Calculated results with some random noise added

Calculations on a pair made of tantalum incorporated on the hafnium sublattice and nitrogen in an interstitial position in monoclinic HfO2 with approximate DFT-HSE06 (remark: Ta_Hf–N_i can rearrange into a lower defect) yield a transition level above valence band (-3/-4) of 5.53 eV.